The numbers that follow are not calculations or measurements: all are machine-learned estimates of what the specified method would give. Some random noise has been added.

Density functional theory with ML-predicted HSE06 puts the pair binding energy (energy of the isolated neutral defects minus that of the neutral pair) for substitutional Ti on the Ge site and a substitutional Nb atom side by side in germanium at 0.4 eV.
Estimated neutral-pair binding energy (positive when the pair is more stable than its separate neutral parts) for monolayer MoSe2 containing the Cr-on-Mo substitution and an added Ti atom on top of the layer as nearest neighbours (ML-predicted HSE06): 2.75 eV.
At the ML-predicted r2SCAN+rVV10 level, the impurity-modified work of separation for the Ir(001)/rutile-type IrO2(101) interface after the addition of a sheet density of 1.1e15 C atoms per cm² (remark: this method has passed no lab check, and failed one on pairs that react) is 3.3 J/m2.
ML-predicted HSE06 puts the pair binding energy for the C_i defect and a single Ta interstitial on neighbouring sites in zircon, ZrSiO4 (remark: all defects neutral) at 4.7 eV.
In this work, the defect binding energy (pair and separate parts all uncharged, positive means bound) for a defect pair in Ge with a single Nb atom replacing Ge next to substitutional Mo on the Ge site at the ML-predicted HSE06 level is 1.62 eV.
Method: ML-predicted HSE06; property: cluster binding energy (isolated neutral vacancy and dopants minus the neutral cluster); structure: a vacant site bordered by three Bi and one Te in substitutional positions in Ge; value: 7.3 eV.
Here the neutral-pair binding energy (positive when the pair is more stable than its separate neutral parts) for the centre in SiGe, ordered as zinc blende (the real alloy is random) resulting from the capture of an extra Co atom between lattice sites by the V_Ge defect is given by ML-predicted HSE06 as 3.3 eV.
With the ML-predicted r2SCAN+rVV10 functional, the relaxed adhesion energy (work per area to split the interface, minimized over which surface keeps the impurity) for the Rh(111)-on-monazite-type LaPO4(010) interface carrying O at a coverage of 1/2 ML (remark: this method failed a lab check: a work of adhesion's change between two substrates) works out to about 0.7 J/m².
Turning to the Er3Si5 (AlB2 type with ordered vacancies)/Si(110) heterointerface hosting the W interstitial (remark: an idealized interface), the ML-predicted r2SCAN bulk-to-interface transfer energy (dopant energy at the best interface site minus that in the semiconductor) amounts to -2.34 eV.
Next is the nearest-neighbour pair of a substitutional Ta atom and the Ti interstitial in Ge, where ML-predicted HSE06 puts the defect-pair binding energy (all species neutral, positive for attraction) at 1.61 eV.
Property: defect-pair binding energy; system: O at an interstitial site directly beside Ag occupying one Si site in silicon (remark: all defects neutral); ML-predicted HSE06 value: 0.54 eV.
In ML-predicted HSE06, the incremental interstitial binding energy associated with the complex formed when interstitial Zn joins a vacancy decorated with three B on adjacent substitutional sites in silicon (remark: all defects neutral) is 4.41 eV.
For an overlayer of Mo(110) on V-ended V3Si(001) (A15 structure) with 12.6 atoms of B per square nanometre at the buried interface (remark: this method has passed no lab check, and failed one on pairs that react), the ML-predicted r2SCAN+rVV10 separation energy per unit area (after relaxation, impurity kept on the side that minimizes the energy) is about 5.3 J/m2.
The ML-predicted HSE06 functional places the pair binding energy (neutral charge states, negative if unbound) for the nearest-neighbour pair of one O atom in an interstitial position and the Hf_Sn substitutional defect in rutile SnO2 at 0.5 eV.
ML-predicted r2SCAN puts the bulk-to-interface segregation energy for a single vanadium interstitial sitting between the Ir film and the Si(111) surface (remark: an idealized interface) at -1.7 eV.
